Surrogate-model predictions for real and hypothetical materials:

Mg3ZrSc4ZnO2 in I4/mmm; ML-GGA-PBEsol; bulk elastic modulus 85 GPa
Ba2Ni2In3 in C2/m; ML-r²SCAN; formation enthalpy -0.32 eV/atom
BaCa2V2Sb6O23 in P4mm, temperature: 300; ML-r²SCAN; average lattice thermal conductivity κL at 300 K without isotope scattering (Boltzmann transport equation, r2SCAN) 5.0 W/m·K
(20-1) GeVO3N surface in C2/m; ML-r²SCAN; E_vac − E_VBM 7.20 eV
Na5Co4O9 in C2/m; ML-r²SCAN+U; effective mass of electrons 5.1 m0
a-Se-S-Si-Ge (26 at.% S, 22 at.% Si and 15 at.% Ge, balance Se); ML-r²SCAN+rVV10 (remark: a learned potential made the glass); formation energy -0.38 eV/atom
Ti2MgN in Cmcm, (130) surface; ML-r²SCAN; surface energy σ 1.59 J/m^2
BaSiTeO6 in P312, Si_Te defect; ML-r²SCAN with HSE06 band edges (remark: further charges may be stable); acceptor ionization energy (0/1-) 2.14 eV